solid solution of tungsten in aluminum at a temperature of 650 K by ML-r²SCAN → free energy of grain boundary segregation -0.35 eV
hexagonal Ta₃AlC₂(0001) on cubic RuSe₂(100) by ML-r2SCAN+rVV10 (remark: this method failed a lab check) → ideal work of separation 3.33 J/m²
Ca₀.₅Pb₀.₅HfO₃/AgTaO₃ interface, coherently strained to (001)-oriented Ba₀.₅Pb₀.₅TiO₃ by an ML model of a dielectric-dependent hybrid with spin–orbit coupling (remark: this method failed a lab check) → conduction-band edge of the second layer above that of the first layer -1.64 eV
orthorhombic Gd₃GaO₆(110)/tetragonal BaTiO₃(100) heterojunction by ML-r2SCAN+rVV10 with HSE06 band edges (remark: 4f levels left out) → valence-band edge of the film above that of the substrate 0.02 eV